Estimates for ideal, clean interfaces

surrogate r2SCAN+rVV10 run on Bi₂Te₃(0001) (R3̄m)/MgAl₂C₂(101̄1) (P3̄m1) junction finished: ideal work of separation = 0.5 J/m^2